Estimated by a model fitted to DFT

polar orthorhombic HfO2, Si on Hf's site next to interstitial Ni / estimated HSE06 (remark: shallow levels aren't counted) / (-3/-4) level measured from the valence band maximum 5.66 eV